Estimated by a model fitted to DFT

At the surrogate r2SCAN+rVV10 level, cubic ScPt (110) deposited on orthorhombic TlI (111) (remark: this method failed a lab check: work of separation) shows a work of separation of 0.76 J/m².

According to surrogate r2SCAN+rVV10, cubic Ag (100) deposited on cubic CoCr₂O₄ (110) (remark: this method failed a lab check: work of separation) has a work of separation of 1.33 J/m².

According to surrogate r2SCAN+rVV10, rhombohedral MoB₂ (101̄4) deposited on cubic SnTe (111) (remark: this method failed a lab check: work of separation) has a work of separation of 1.35 J/m².

According to surrogate r2SCAN+rVV10, cubic ScAs (100) deposited on orthorhombic IrGe (001) has a work of separation of 1.48 J/m².

According to surrogate r2SCAN+rVV10, cubic Ir₂P (111) deposited on tetragonal TeO₂ (110) (remark: this method failed a lab check: work of separation) has a work of separation of 1.51 J/m².

At the surrogate r2SCAN+rVV10 level, hexagonal Cr₂AlC (101̄0) deposited on tetragonal CoSn₂ (101) shows a work of separation of 1.79 J/m².

At the surrogate r2SCAN+rVV10 level, cubic ScAl₃ (100) deposited on rhombohedral SrCN₂ (011̄2) (remark: this method failed a lab check: work of separation) shows a work of separation of 0.92 J/m².

At the surrogate r2SCAN+rVV10 level, cubic NiSi₂ (110) deposited on tetragonal Nb₅Te₄ (100) shows a work of separation of 0.55 J/m².

At the surrogate r2SCAN+rVV10 level, orthorhombic CaTi₂O₄ (001) deposited on tetragonal Ti₃Ge (110) shows a work of separation of 2.75 J/m².

According to surrogate r2SCAN+rVV10, Fm-3m YPo(100) on Fd-3m Y2Ti2O7(100) (remark: this method failed a lab check: work of separation) has a work of separation of 1.21 J/m².

At the surrogate r2SCAN+rVV10 level, hexagonal Ti₃Al (101̄0) deposited on hexagonal Pd₂Si (112̄1) shows a work of separation of 3.88 J/m².

At the surrogate r2SCAN+rVV10 level, cubic LuIr₂ (111) deposited on orthorhombic ZrGe₂ (010) shows a work of separation of 3.82 J/m².

At the surrogate r2SCAN+rVV10 level, orthorhombic AuSn₄ (010) deposited on tetragonal AgLaOS (001) (remark: this method failed a lab check: work of separation) shows a work of separation of 1.23 J/m².

At the surrogate r2SCAN+rVV10 level, I4/mcm Ta2Ni(211) on Fm-3m Ca(100) shows a work of separation of 2.23 J/m².

At the surrogate r2SCAN+rVV10 level, Fd-3m YPt2(110) on P63/mmc WS2(0001) (remark: this method failed a lab check: work of separation) shows a work of separation of 1.34 J/m².

At the surrogate r2SCAN+rVV10 level, P-6m2 WC(11-20) on R-3m Th3N4(0001) (remark: this method failed a lab check: work of separation) shows a work of separation of 2.62 J/m².

At the surrogate r2SCAN+rVV10 level, hexagonal YB₂ (101̄0) deposited on hexagonal LaCu₂ (0001) shows a work of separation of 4.07 J/m².

At the surrogate r2SCAN+rVV10 level, Al(111) on Al-ended Ti3AlC2(0001) (312 MAX structure) (remark: this method has passed no lab check, and failed one on pairs that react) shows a work of separation of 2.15 J/m².

According to surrogate r2SCAN+rVV10, cubic ThRh₃ (111) deposited on cubic Al (111) has a work of separation of 4 J/m².

According to surrogate r2SCAN+rVV10, tetragonal PtS (001) deposited on cubic BAs (100) has a work of separation of 1.38 J/m².

At the surrogate r2SCAN+rVV10 level, orthorhombic MoGe₂ (001) deposited on hexagonal SrPd₅ (101̄0) shows a work of separation of 3.67 J/m².

At the surrogate r2SCAN+rVV10 level, tetragonal Ag₄SiO₄ (101) deposited on rhombohedral GeSb₂Te₄ (0001) shows a work of separation of 0.79 J/m².

At the surrogate r2SCAN+rVV10 level, Ag(001) on IrO2(110) (rutile structure) (remark: this method has passed no lab check, and failed one on pairs that react) shows a work of separation of 1.82 J/m².

At the surrogate r2SCAN+rVV10 level, I4/mmm Cs2HgO2(001) on Pa-3 ZnSe2(100) shows a work of separation of 0.27 J/m².

According to surrogate r2SCAN+rVV10, Fm-3m ZrB12(100) on P63/mmc Tb(10-10) has a work of separation of 4.17 J/m².

At the surrogate r2SCAN+rVV10 level, cubic Mo₃Ga (110) deposited on orthorhombic LaLuO₃ (001) (remark: this method failed a lab check: work of separation) shows a work of separation of 2.08 J/m².

At the surrogate r2SCAN+rVV10 level, hexagonal Ru₂B₃ (101̄0) deposited on tetragonal CuInSe₂ (101) (remark: this method failed a lab check: work of separation) shows a work of separation of 1.66 J/m².

According to surrogate r2SCAN+rVV10, hexagonal Hf (101̄1) deposited on cubic Ti₃InN (100) has a work of separation of 4.13 J/m².

According to surrogate r2SCAN+rVV10, I4/mcm Fe2B(211) on Im-3m V(100) has a work of separation of 4.81 J/m².

At the surrogate r2SCAN+rVV10 level, cubic CsCl (110) deposited on tetragonal Bi₂MgO₆ (110) shows a work of separation of 0.6 J/m².

At the surrogate r2SCAN+rVV10 level, monoclinic NbTe₂ (201̄) deposited on cubic TaN (100) shows a work of separation of 1.39 J/m².

At the surrogate r2SCAN+rVV10 level, tetragonal InGaP₂ (112) [zincblende (110)] deposited on orthorhombic CdP₂ (100) shows a work of separation of 1 J/m².